Estimates for ideal, clean interfaces

orthorhombic red lead (110)/rhombohedral indium monoselenide (0001) by ML-estimated r²SCAN+rVV10 -> work per unit area to separate the interface into two free surfaces 0.27 J m⁻²
rock-salt neodymium monotelluride (100)/tetragonal Cs2HgO2(001) by ML-estimated r²SCAN+rVV10 (remark: this method failed a lab check: work of separation) -> work per unit area to separate the interface into two free surfaces 0.52 J m⁻²
hexagonal zinc(0001)/tetragonal Cu2CdSiTe4(103) by ML-estimated r²SCAN+rVV10 (remark: this method failed a lab check: work of separation) -> work per unit area to separate the interface into two free surfaces 0.65 J m⁻²
Fm-3m Al(111) on Pm-3m Ni3Ge(111) by ML-estimated r²SCAN+rVV10 -> work per unit area to separate the interface into two free surfaces 3.31 J m⁻²
hexagonal nickel antimonide (10-11)/hexagonal boron nitride (0001) by ML-estimated r²SCAN+rVV10 (remark: this method failed a lab check: work of separation) -> work per unit area to separate the interface into two free surfaces 0.59 J m⁻²
monoclinic Ni3Sn4(100)/hexagonal cobalt(10-11) by ML-estimated r²SCAN+rVV10 -> work per unit area to separate the interface into two free surfaces 3.08 J m⁻²
cubic zinc selenide (110)/orthorhombic molybdenum trioxide (100) by ML-estimated r²SCAN+rVV10 -> work per unit area to separate the interface into two free surfaces 0.28 J m⁻²
tetragonal pentaniobium trisilicide (110)/orthorhombic niobium monoboride (010) by ML-estimated r²SCAN+rVV10 -> work per unit area to separate the interface into two free surfaces 4.23 J m⁻²
P63/mmc Co(0001) on P42/mnm SnO2(100) by ML-estimated r²SCAN+rVV10 (remark: this method failed a lab check: work of separation) -> work per unit area to separate the interface into two free surfaces 2.07 J m⁻²
orthorhombic Ta5B6(010)/tetragonal zirconia(001) by ML-estimated r²SCAN+rVV10 (remark: this method failed a lab check: work of separation) -> work per unit area to separate the interface into two free surfaces 1.72 J m⁻²
cubic SrHg(100)/L12 ScRh3(111) by ML-estimated r²SCAN+rVV10 -> work per unit area to separate the interface into two free surfaces 2.33 J m⁻²
P6322 Ni3N(10-11) on Pnma SnSe(100) by ML-estimated r²SCAN+rVV10 (remark: this method failed a lab check: work of separation) -> work per unit area to separate the interface into two free surfaces 2.25 J m⁻²
Pm-3n Cr3Si(100) on Cmcm TaB(010) by ML-estimated r²SCAN+rVV10 -> work per unit area to separate the interface into two free surfaces 5.92 J m⁻²
rhombohedral PdCoO2(0001)/cubic lithium chloride (100) by ML-estimated r²SCAN+rVV10 (remark: this method failed a lab check: work of separation) -> work per unit area to separate the interface into two free surfaces 1.21 J m⁻²
hexagonal cobalt(10-10)/L21 Co2FeAl(100) by ML-estimated r²SCAN+rVV10 -> work per unit area to separate the interface into two free surfaces 4.45 J m⁻²
cubic nickel monoaluminide (110)/cubic zirconia(110) by ML-estimated r²SCAN+rVV10 (remark: this method failed a lab check: work of separation) -> work per unit area to separate the interface into two free surfaces 1.52 J m⁻²
B2 TiRe(100)/AlB2-type ThNi2(0001) by ML-estimated r²SCAN+rVV10 -> work per unit area to separate the interface into two free surfaces 5.5 J m⁻²
hexagonal yttrium diboride (11-20)/cubic strontium oxide (100) by ML-estimated r²SCAN+rVV10 (remark: this method failed a lab check: work of separation) -> work per unit area to separate the interface into two free surfaces 1.11 J m⁻²
thallium(0001)/zirconium silicate (101) by ML-estimated r²SCAN+rVV10 (remark: this method failed a lab check: a work of adhesion's change between two substrates) -> reversible work per unit area to separate the interface into two free surfaces 0.78 J m⁻²
hexagonal potassium phosphide (10-10)/hexagonal barium nickelate (10-10) by ML-estimated r²SCAN+rVV10 -> work per unit area to separate the interface into two free surfaces 1.03 J m⁻²
hexagonal copper(II) sulfide (0001)/tetragonal lead titanate (100) by ML-estimated r²SCAN+rVV10 (remark: this method failed a lab check: work of separation) -> work per unit area to separate the interface into two free surfaces 0.85 J m⁻²
trigonal tantalum hemicarbide (01-11)/cubic lead sulfide (100) by ML-estimated r²SCAN+rVV10 (remark: this method failed a lab check: work of separation) -> work per unit area to separate the interface into two free surfaces 1.98 J m⁻²
body-centered tetragonal indium(110)/tetragonal copper indium sulfide (110) by ML-estimated r²SCAN+rVV10 (remark: this method failed a lab check: work of separation) -> work per unit area to separate the interface into two free surfaces 0.8 J m⁻²
rhombohedral Ti8C5(0001)/cubic LaRh2(111) by ML-estimated r²SCAN+rVV10 -> work per unit area to separate the interface into two free surfaces 3.19 J m⁻²
P6422 TaSi2(0001) on R-3m As(0001) by ML-estimated r²SCAN+rVV10 -> work per unit area to separate the interface into two free surfaces 1.3 J m⁻²
hexagonal YGa2(0001)/rhombohedral antimony triiodide (0001) by ML-estimated r²SCAN+rVV10 (remark: this method failed a lab check: work of separation) -> work per unit area to separate the interface into two free surfaces 2.24 J m⁻²
cubic silicon(110)/hexagonal zinc oxide (11-20) by ML-estimated r²SCAN+rVV10 -> work per unit area to separate the interface into two free surfaces 2.28 J m⁻²
hexagonal titanium(0001)/trigonal hafnium diselenide (0001) by ML-estimated r²SCAN+rVV10 (remark: this method failed a lab check: work of separation) -> work per unit area to separate the interface into two free surfaces 1.76 J m⁻²
Pnma Ir2Si(001) on I41/amd ZrSiO4(110) by ML-estimated r²SCAN+rVV10 (remark: this method failed a lab check: work of separation) -> work per unit area to separate the interface into two free surfaces 0.9 J m⁻²
cubic calcium(111)/cubic SrTl(110) by ML-estimated r²SCAN+rVV10 -> work per unit area to separate the interface into two free surfaces 1.1 J m⁻²
cubic niobium-germanium(100)/fcc aluminum(100) by ML-estimated r²SCAN+rVV10 -> work per unit area to separate the interface into two free surfaces 3.85 J m⁻²
hexagonal samarium(0001)/C15 NdMg2(111) by ML-estimated r²SCAN+rVV10 -> work per unit area to separate the interface into two free surfaces 1.96 J m⁻²